* amorphous germanium-selenium-sulfur (18 at.% Ge, 4 at.% Se and 78 at.% S): ML-r²SCAN+rVV10 (remark: a learned potential made the glass) mass density 2.5 g/cm3
* amorphous (Mg0.82Ca0.18)O: ML-r²SCAN+rVV10 (remark: a learned potential made the glass) mass density 2.9 g/cm3